These calculated values have been blurred a little, so none is exact

Within approximate DFT-HSE06, an oxygen self-interstitial neighboring a substitutional titanium impurity at the indium site in c-In$_{2}$O$_{3}$ is found to have an association energy (E$_{F}$ at the CBM, energy released on pairing) of 1.41 eV.

A substitutional magnesium impurity at the zirconium site neighboring a substitutional chlorine impurity at the oxygen site in monoclinic ZrO$_{2}$ (P2$_{1}$/c, #14) was studied in approximate DFT-HSE06, where its association energy ((Cl$_{O}$-Mg$_{Zr}$)$^{2-}$ formed from Cl$_{O}^{0}$ + Mg$_{Zr}^{2-}$, energy released on pairing) equals 1.33 eV.

Within approximate DFT-HSE06, the fluorine interstitial neighboring a substitutional carbon impurity at the oxygen site in baddeleyite-type HfO$_{2}$ (remark: C_O–F_i(+5) can rearrange into a lower defect; C_O–F_i(+5) may not be converged; C_O–F_i can rearrange into a lower defect; the host may rearrange around C_O(+6); C_O(+6) may not be converged; F_i can rearrange into a lower defect) is found to have an association energy ((C$_{O}$-F$_{i}$)$^{5+}$ formed from C$_{O}^{6+}$ + F$_{i}^{1-}$, energy released on pairing) of 1.82 eV.

Within approximate DFT-HSE06, an aluminum monovacancy neighboring a substitutional hafnium impurity at the aluminum site in wurtzite AlN (P6$_{3}$mc, #186) (remark: v_Al can rearrange into a lower defect) is found to have an association energy (E$_{F}$ at the CBM, energy released on pairing) of 1.26 eV.